Surrogate-model predictions

tetragonal BiOBr (001) grown on tetragonal LaCuOSe (102) by ML-r2SCAN+rVV10 → work of interfacial separation 0.54 J m-2
Al (001) coating on SiO2 (100) (rutile structure) by ML-r2SCAN+rVV10 (remark: this method failed a lab check: a work of adhesion's change between two substrates) → work of separation (WoS) 0.36 J m-2
tetragonal Zr5Te4 (110) grown on cubic Ir (100) by ML-r2SCAN+rVV10 → work of interfacial separation 2.91 J m-2
cubic Fe (100) grown on orthorhombic Cu2GeTe3 (121) by ML-r2SCAN+rVV10 → work of interfacial separation 2.25 J m-2
Fe (110) coating on KCl (110) (rock salt structure) by ML-r2SCAN+rVV10 (remark: this method failed a lab check: a work of adhesion's change between two substrates) → work of separation (WoS) 0.63 J m-2
hexagonal Zr5Si3 (10-10) grown on orthorhombic Ti3B4 (001) by ML-r2SCAN+rVV10 → work of interfacial separation 3.32 J m-2
Pt3Sn (111) coating on RuSi (110) (caesium chloride structure) by ML-r2SCAN+rVV10 (remark: this method has passed no lab check, and failed one on pairs that react) → work of separation (WoS) 3.17 J m-2
F-43m BAs(111)B on R-3m GaGeTe(0001) by ML-r2SCAN+rVV10 → work of interfacial separation 0.41 J m-2